Estimates, from a fitted model

Columns: ML-estimated electron affinity [electron volts]; ML-estimated fusion temperature [K]
CaSe0.9S0.1 (Fm-3m) 2.4 2312
H6PbC3NF11 2.3 379
Tl2BaGeSe4 3.9 1066
GeH6CBr3N 3.3 422
TeS2 (tellurium disulfide) 4.2 567
CH5N2SnCl3 3.4 450
Cs2NaSb 1.2 799
RuHg3Se3S2 4.5 938